# Predictions of a model fitted to DFT for known or invented materials (not calculations)

With ML-r2SCAN+rVV10 with HSE06 band edges, we obtain for interstitial S (Sᵢ) in CrInS₃ in P2₁/m (in the growth regime where the defect forms most readily) (remark: further charges may be stable) a defect formation energy at mid-gap of 1.40 eV.
With ML-r2SCAN with HSE06 band edges, we obtain for interstitial O (Oᵢ) in YRhTiO₅ in Cmc2₁ (in the growth regime where the defect forms most readily) (remark: further charges may be stable) a defect formation energy at mid-gap of 1.73 eV.
With ML-r2SCAN with HSE06 band edges, we obtain for I on O's site in DyGa2O4I in P-1 (in the growth that favours it most) (remark: further charges may be stable) a defect formation energy at mid-gap of 3.27 eV.
Calculations on interstitial H in SmInO3 in Pnma with an ML model of the study of a defect (r2SCAN, against HSE06's band edges) (remark: further charges may be stable) yield an E_form (mid-gap Fermi level, growth conditions favoring the defect) of 0.57 eV.
Calculations on P on the Ga site (P_Ga) in InGaP₂ in I4̄2d (in the growth regime where the defect forms most readily) with ML-r2SCAN with HSE06 band edges (remark: further charges may be stable) yield a defect formation energy at mid-gap of 1.78 eV.
With an ML model of the study of a defect (r2SCAN, against HSE06's band edges), we obtain for an Ag atom occupying a Cd lattice site (Ag_Cd) in BeCdSi₂As₄ in I4̄ (remark: further charges may be stable) an E_form (mid-gap Fermi level, growth conditions favoring the defect) of 0.08 eV.
Calculations on a Li atom occupying a Be lattice site (Li_Be) in Zn₂BeTe₃ in Cmc2₁ (in the growth regime where the defect forms most readily) with ML-r2SCAN+rVV10 with HSE06 band edges (remark: further charges may be stable) yield a defect formation energy at mid-gap of -0.40 eV.
With ML-r2SCAN+rVV10 with HSE06 band edges, we obtain for Hg on Cd's site in HgCd3Te4 in P-43m (in the growth that favours it most) (remark: further charges may be stable) a defect formation energy at mid-gap of 0.03 eV.
Calculations on a Ni atom occupying a W lattice site (Ni_W) in W₂MoSe₆ in P6̄m2 (in the growth regime where the defect forms most readily) with ML-r2SCAN+rVV10 with HSE06 band edges (remark: further charges may be stable) yield a defect formation energy at mid-gap of 2.32 eV.
With an ML model of the study of a defect (r2SCAN+rVV10, against HSE06's band edges), we obtain for a N atom occupying a Se lattice site (N_Se) in MgZnSe₂ in Pmn2₁ (remark: further charges may be stable) an E_form (mid-gap Fermi level, growth conditions favoring the defect) of 1.51 eV.
Calculations on Al on Sc's site in Sc2Mo3O12 in Pbcn (in the growth that favours it most) with ML-r2SCAN with HSE06 band edges (remark: further charges may be stable) yield a defect formation energy at mid-gap of 0.41 eV.
With ML-r2SCAN with HSE06 band edges, we obtain for the H interstitial (Hᵢ) in lanthanum disilicate in C2/m (in the growth regime where the defect forms most readily) (remark: further charges may be stable) a defect formation energy at mid-gap of 1.01 eV.
With ML-r2SCAN+rVV10 with HSE06 band edges, we obtain for the H interstitial (Hᵢ) in Bi₂S₆O₂₁ in P1̄ (in the growth regime where the defect forms most readily) (remark: further charges may be stable) a defect formation energy at mid-gap of 0.79 eV.
Calculations on P on the In site (P_In) in GaIn₂P₃ in Cc (in the growth regime where the defect forms most readily) with ML-r2SCAN with HSE06 band edges (remark: further charges may be stable) yield a defect formation energy at mid-gap of 1.70 eV.
With an ML model of the study of a defect (r2SCAN+rVV10, against HSE06's band edges), we obtain for the Li interstitial (Liᵢ) in PrTeI in Pmmn (remark: further charges may be stable) an E_form (mid-gap Fermi level, growth conditions favoring the defect) of -0.63 eV.
With ML-r2SCAN with HSE06 band edges, we obtain for the H interstitial (Hᵢ) in BaSi₆ON₈ in Imm2 (in the growth regime where the defect forms most readily) (remark: further charges may be stable) a defect formation energy at mid-gap of 1.51 eV.
Calculations on the Se vacancy (V_Se) in Rb₂(SeH)I in P2₁/m (in the growth regime where the defect forms most readily) with ML-r2SCAN+rVV10 with HSE06 band edges (remark: further charges may be stable) yield a defect formation energy at mid-gap of 1.38 eV.
Calculations on a Mn atom occupying an Ag lattice site (Mn_Ag) in AgMg₂InSe₄ in I4̄2m (in the growth regime where the defect forms most readily) with ML-r2SCAN+rVV10 with HSE06 band edges (remark: further charges may be stable) yield a defect formation energy at mid-gap of 0.04 eV.
Calculations on a Cd atom occupying a Li lattice site (Cd_Li) in Li₈HfO₆ in R3̄ (in the growth regime where the defect forms most readily) with ML-r2SCAN with HSE06 band edges (remark: further charges may be stable) yield a defect formation energy at mid-gap of 1.26 eV.
With ML-r2SCAN with HSE06 band edges, we obtain for a Hf atom occupying an Y lattice site (Hf_Y) in barium yttrium oxide in Pnma (in the growth regime where the defect forms most readily) (remark: further charges may be stable) a defect formation energy at mid-gap of -1.38 eV.
With an ML model of the study of a defect (r2SCAN+rVV10, against HSE06's band edges), we obtain for an O atom occupying a Sb lattice site (O_Sb) in Sb₈Se₉S₃ in P1̄ (remark: further charges may be stable) an E_form (mid-gap Fermi level, growth conditions favoring the defect) of 1.37 eV.
Calculations on the H interstitial (Hᵢ) in Zn₂GeSiP₄ in I4̄ (in the growth regime where the defect forms most readily) with ML-r2SCAN with HSE06 band edges (remark: further charges may be stable) yield a defect formation energy at mid-gap of 1.76 eV.
Calculations on the Ga interstitial (Gaᵢ) in Mg₃Zn₂O₅ in I4/mmm with an ML model of the study of a defect (r2SCAN, against HSE06's band edges) (remark: further charges may be stable) yield an E_form (mid-gap Fermi level, growth conditions favoring the defect) of 5.17 eV.
Calculations on a Li atom occupying a Cu lattice site (Li_Cu) in cuprous oxide in Pn3̄m (in the growth regime where the defect forms most readily) with ML-r2SCAN with HSE06 band edges (remark: further charges may be stable) yield a defect formation energy at mid-gap of 0.44 eV.